Surrogate-model predictions

{"compound": "3C-carborundum", "system": "vacancy-assisted diffusion of substitutional vanadium on carbon sites, q = +2", "method": "ML-estimated HSE06 hybrid DFT", "migration barrier [eV]": 5.72}
{"compound": "rhombohedral LaAlO3", "system": "-3 state of the interstitial N atom", "method": "surrogate HSE06", "rate-limiting migration barrier [eV]": 1.7}